Output of a DFT surrogate (not calculations):

When SbIO5 (space group Pm) is calculated with ML-DFT (r2SCAN), the predicted band gap is 2.5 eV.

When Mg4Co5NiSn2Pd2 (space group P4/mmm) is calculated with ML-DFT (r2SCAN), the predicted band gap is 0.0 eV.

When AcCoTe7P4O7 (space group P2/m) is calculated with ML-r2SCAN+U and HSE06, the static dielectric constant is 12.

We ran ML-r2SCAN with HSE06 band edges on the point defect P_N in monoclinic Tb3ONSe2 (space group C2/m) (defect formation energy minimized over growth conditions) (remark: further charges may be stable) and found that its formation energy with the Fermi level at midgap is 1.7 eV.

We ran ML-r2SCAN+rVV10 with HSE06 band edges on Al on Zn's site in ZnSnSb2 (space group I-42d) (in the growth that favours it most) (remark: further charges may be stable) and found that its formation energy with the Fermi level at midgap is 0.4 eV.

When MoO2(100) [P42/mnm] covered by NbSi2(10-10) [P6222] is calculated with ML-r2SCAN+rVV10 (remark: this method failed a lab check), the work per unit area to separate the interface into two free surfaces is 2.3 J/m².

When the Tl(0001)/Ca-terminated CaTiO3(010) interface is calculated with ML-r2SCAN+rVV10 with HSE06 band edges, the electron barrier height is 1.2 eV.

When orthorhombic CsLaZnTe3 (space group Cmcm) is calculated with ML-evGW0, the predicted band gap is 3.0 eV.

We ran an ML model of a dielectric-dependent hybrid with spin–orbit coupling on the interface of PbZrO3 with LaInO3, strained to Ba0.5Pb0.5ZrO3 (001) (remark: this method failed a lab check) and found that its E_c(LaInO3) - E_c(PbZrO3) is 0.6 eV.

When hexagonal BaCaSe2 (space group P63/mmc) is calculated with ML-r2SCAN+rVV10, the average electron effective mass is 0.5 m₀.

When rhombohedral LiSm2Mg2Al6Ni2 (space group R-3m) is calculated with ML-DFT (r2SCAN) (remark: 4f levels left out), the predicted band gap is 0.0 eV.

We ran ML-r2SCAN+U+rVV10 on rhombohedral CrInCuBi2O7 (space group R-3) and found that its B_0 is 122 GPa.

When the Zr–Ni antisite pair in tetragonal Mg2ZrNi (space group P4/nmm) (charge: 0) is calculated with ML-DFT (r2SCAN), the site-exchange energy for two neighboring atoms is 2.1 eV.

When Y migration by the vacancy mechanism in YAlO3 (space group R-3c) (charge: 3, path: the easiest) is calculated with ML-r2SCAN on a learned potential's paths, the activation barrier for hopping is 3.9 eV.

When 1L WSi2N4 in contact with Mg(0001) is calculated with ML-r2SCAN+rVV10 with HSE06 band edges (remark: this method failed a lab check), the electron barrier height is 0.7 eV.

We ran ML-r2SCAN+rVV10 on monoclinic K7Rb2PoP3 (space group Cm) and found that its B_0 is 14 GPa.